Approximate values from a learned model (not first-principles results):

At the ML-r²SCAN level, O-terminated diamond (100) with a Nb₃Sn overlayer shows an interface energy of -3.82 J/m2.
According to ML-r²SCAN, Ga₂AsSb (001) with a Rh₂Si overlayer has an interface energy of 0.80 J/m2.
According to ML-r²SCAN, Au2Ga on CdTe(001) has an interface energy of 0.42 J/m2.
According to ML-r²SCAN, Ge (111) with a NiZn overlayer has an interface energy of 0.64 J/m2.
At the ML-r²SCAN level, SiGe (110) with a PdGa overlayer shows an interface energy of 0.84 J/m2.
At the ML-r²SCAN level, TaSi2 on AlSb(110) shows an interface energy of 1.63 J/m2.
According to ML-r²SCAN, F-terminated diamond (110) with a NiSi₂ overlayer has an interface energy of -3.60 J/m2.
According to ML-r²SCAN, AlGaAs₂ (001) with a ZrZn overlayer has an interface energy of -0.04 J/m2.
According to ML-r²SCAN, CdTe (001) with a MoIr overlayer has an interface energy of 1.48 J/m2.
At the ML-r²SCAN level, 3C-SiC (110) with a Tl overlayer shows an interface energy of 2.50 J/m2.
At the ML-r²SCAN level, AlAs (110) with a Cr₃Si overlayer shows an interface energy of 2.23 J/m2.
According to ML-r²SCAN, 3C-SiC (100) with a LuB₂ overlayer has an interface energy of 2.40 J/m2.
At the ML-r²SCAN level, Pb on In2AsP(001) shows an interface energy of 0.51 J/m2.
At the ML-r²SCAN level, Hf5Ge3 on AlSb(110) shows an interface energy of 0.91 J/m2.
At the ML-r²SCAN level, Sc2Pt on InP(001) shows an interface energy of -0.73 J/m2.
At the ML-r²SCAN level, ScGe on CdS(10-10) shows an interface energy of -1.27 J/m2.
At the ML-r²SCAN level, In₂AsP (110) with a Ti₃AlC₂ overlayer shows an interface energy of -0.90 J/m2.
According to ML-r²SCAN, BeAu on Ga2AsP(001) has an interface energy of 0.86 J/m2.
According to ML-r²SCAN, CdS (0001) with an ErPt₃ overlayer has an interface energy of 0.23 J/m2.
At the ML-r²SCAN level, ScAs on CdSe(0001) shows an interface energy of -0.34 J/m2.
According to ML-r²SCAN, SiGe (110) with a LaIr₂ overlayer has an interface energy of -0.06 J/m2.
According to ML-r²SCAN, 4H-SiC (0001) with a TiGa₃ overlayer has an interface energy of 1.52 J/m2.
According to ML-r²SCAN, GaN (000-1) with a Ca overlayer has an interface energy of -0.24 J/m2.
At the ML-r²SCAN level, TiSi2 on O-terminated diamond(001) shows an interface energy of -3.87 J/m2.